At the ML-r2SCAN+rVV10 level, the cubic BAs(110)/trigonal BaMg2P2(0001) interface (remark: this method failed a lab check) shows a work of separation of 0.58 J/m^2.
According to ML-DFT (r2SCAN), Ca5As2OS in Cmc21 (remark: without LO-TO splitting) has a highest phonon wavenumber at q = 0 (without LO–TO splitting) of 446 1/cm.
At the ML-r2SCAN+rVV10 level, amorphous Hf95Cu5 oxynitride with 41% N (remark: a learned potential made the glass) shows a formation energy relative to the pure elements of -2.80 eV/atom.
According to ML-r2SCAN+rVV10 with HSE06 band edges, the cubic V3Sb(111)/trigonal CaMg2As2(0001) interface (remark: this method failed a lab check) has an n-SBH of 0.64 eV.
According to ML-r2SCAN+rVV10, the cubic ZnS(110)/hexagonal InN(10-10) interface (remark: this method failed a lab check) has a work of separation of 0.96 J/m^2.
At the ML-r2SCAN+rVV10 level, GdScCd3H2Br10 in Cmc21 shows a hole effective mass m_p* of 3.09 m_e.
At the ML-r2SCAN with HSE06's shift level, amorphous Sc0.78La0.13Y0.09Ox (remark: a learned potential made the glass; this method failed a lab check) shows a predicted band gap energy by the Tauc method of 5.37 eV.
At the ML-DFT (r2SCAN) level, the (103) surface of ScNTe in Pnma shows a surface energy of 0.42 J/m^2.
At the ML-DFT (r2SCAN) level, Ti(SbO4)F in C2/c shows an ε(0) of 29.5.
According to ML-PBEsol+SOC, Nb18RePt2Au3 in P222 has a bulk resistivity at room temperature of 140 μΩ cm.
At the ML-DFT (r2SCAN) level, a pair of Au_Rh and Rh_Au antisite defects in Ba6RhAu in C2/m (charge: 0) shows a close anti-site pair energy of -0.03 eV.
According to ML-hybrid DFT (HSE06), the (001) surface of CaLaCrWO6 in Pc (from the bulk band edges) has an ionization potential of 3.17 eV.